# Estimates from a network trained on simulations (not simulated directly)

With ML-r2SCAN meta-GGA, we obtain for Mg9Zr5Cd20Ag6 (P4/mmm) a bulk modulus B_0 of 70 GPa.
With ML-r2SCAN meta-GGA, we obtain for CaSbZnSi2 (I-4m2) a bulk modulus B_0 of 62 GPa.
Calculations on NiZn5 (I4/mcm) with ML-DFT (PBEsol) yield a bulk modulus B_0 of 117 GPa.
Calculations on Sr2SiN2 (P-6) with ML-r2SCAN meta-GGA yield a bulk modulus B_0 of 64 GPa.